- Sr4As2Se (No. 227): ML-r2SCAN+rVV10 electron band mass 0.3 m_0
- ZnRe2N4 (zinc rhenium nitride) (No. 58): ML-r2SCAN electron band mass 0.8 m_0
- AcGaZrO5 (C2/c): ML-r2SCAN electron band mass 0.5 m_0
- Sr2InReN4 (strontium indium rhenium nitride) (No. 2): ML-r2SCAN electron band mass 1.3 m_0
- Sc2AcTeO6 (No. 12): ML-r2SCAN electron band mass 2.0 m_0
- PdSn3S8 (R-3m): ML-r2SCAN+rVV10 electron band mass 0.6 m_0
- SrZnBiF (strontium zinc bismuth fluoride) (No. 129): ML-r2SCAN electron band mass 0.18 m_0
- CaZn2O3 (calcium zinc oxide) (No. 164): ML-r2SCAN+U electron band mass 0.3 m_0
- Sr2GaPO6 (Fm-3m): ML-r2SCAN electron band mass 0.3 m_0
- CsRbSn2I2Cl4 (P-1): ML-r2SCAN+rVV10 electron band mass 0.4 m_0
- AcCrAsO6 (Cc): ML-r2SCAN+U electron band mass 16 m_0
- Ca5NbN5 (calcium niobium nitride) (No. 57): ML-r2SCAN electron band mass 0.5 m_0
- MgTiRhGa intermetallic (No. 216): ML-r2SCAN electron band mass 1.7 m_0
- TlMo2O2Cl7 (No. 2): ML-r2SCAN+U+rVV10 electron band mass 19 m_0
- ZnAlF5 (zinc aluminum fluoride) (No. 71): ML-r2SCAN electron band mass 0.5 m_0
- NaLiSn2Br6 (sodium lithium tin bromide) (No. 146): ML-r2SCAN+rVV10 electron band mass 1.1 m_0